Values estimated by a neural network for real and hypothetical materials.

Q: What does ML-HSE06 on a learned potential's paths give for Ni hopping between interstitial positions in Ni2CdSnS4 (nickel cadmium tin sulfide) (space group I-42m) (ion charge: 1, path: the easiest)?
A: The barrier height for migration is 0.48 eV.

Task: estimate the ML-r2SCAN+rVV10 on a learned potential's paths result for Te vacancy migration in KBaCdPTe (space group Cmc2_1) (ion charge: 2, path: the easiest).
Answer: barrier height for migration 1.37 eV

Task: estimate the ML-r2SCAN on a learned potential's paths result for Sc hopping between interstitial positions in GaScP2 (gallium scandium phosphide) (space group I-42d) (ion charge: 3, path: the easiest).
Answer: barrier height for migration 0.81 eV

Q: What does ML-r2SCAN+rVV10 on a learned potential's paths give for Bi hopping between interstitial positions in Ba2Bi3 intermetallic (space group Immm) (path: the easiest)?
A: The barrier height for migration is 0.12 eV.

Q: What does ML-r2SCAN+rVV10 on a learned potential's paths give for Ba vacancy migration in α-BaZn2P2 (ion charge: 3, path: the easiest)?
A: The barrier height for migration is 1.40 eV.

Q: What does ML-r2SCAN on a learned potential's paths give for Cu hopping between interstitial positions in RuCu3 intermetallic (space group Pm-3m) (path: the easiest)?
A: The barrier height for migration is 0.27 eV.

Task: estimate the ML-HSE06 on a learned potential's paths result for Pb vacancy migration in Pb3W2O9 (lead tungsten oxide) (space group C2) (ion charge: 1, path: the easiest).
Answer: barrier height for migration 1.45 eV

Q: What does ML-HSE06 on a learned potential's paths give for H migration by the vacancy mechanism in C13H9ClOS (space group P21) (charge: 3, path: the easiest)?
A: The barrier height for migration is 0.73 eV.